Estimates, from a fitted model

# ML-estimated band gap E_g [electron volts]; ML-estimated thermal conductivity λ [W/(cm K)]; ML-estimated melting point [kelvin]
ZnCa3(SeCl2)2 | 3.91, 0.014, 1100
Ag2TiS3 (P2_1/c) | 1.13, 0.0040, 1000
Co0.1Ti0.9O2 | 2.85, 0.043, 1800
ZnGeInN3 | 2.14, 0.17, 1600
Fe4(Nb2O7)3 | 1.98, 0.035, 1800
NiHgB4Se8 | 1.51, 0.019, 950
MgAgP | 0.84, 0.020, 1400
Tl2InGaO1.92Te2.08 | 1.21, 0.0067, 1000
RbSc(SeO4)2 | 4.75, 0.023, 1100
Ge0.8Pb0.2O | 2.25, 0.019, 1000
CaZnSbF | 1.12, 0.019, 1300
Mg0.76Cd0.24Se | 3.30, 0.037, 1600
Ca2ZnPb(GeO3)4 (P-1) | 3.95, 0.016, 1400
Sr4Ga8N15 | 2.72, 0.060, 1700
Zn9NiTe7Se7 | 1.06, 0.013, 1100
Sb0.98Bi0.02TeI | 1.17, 0.009, 720
Y2Cd2As4O7 | 2.27, 0.024, 1400
K2Ce(AsO4)2 | 2.67, 0.024, 1200
BaGeSe4Tl2 | 1.75, 0.0045, 1100
Mn2SSe | 2.92, 0.033, 1600
F0.5I0.5 | 2.18, 0.012, 350
ScZr4N6 | 1.56, 0.12, 2600
RbTb(TeO3)2 | 3.53, 0.012, 1300
RbIn(TeO3)I2 | 3.20, 0.008, 930